Surrogate-model predictions

SnSb2Te4(0001) with a Ti(0001) overlayer by ML-estimated r²SCAN+rVV10 (remark: this method failed a lab check: work of separation) => ideal work of separation 2.01 J/m^2